These calculated values have been blurred a little, so none is exact

When C at a site normally held by O immediately neighbouring Lu at a site normally held by Hf in monoclinic HfO2 (space group P21/c) is calculated with approximate HSE06, the +2/0 level, VBM-referenced is 3.47 eV.